Surrogate-model predictions

{"formula": "zinc(II) selenide", "case": "V_Zn-mediated Fe_Zn diffusion, 2- charge state", "xc": "surrogate DFT (r2SCAN)", "migration barrier [eV]": 1.33}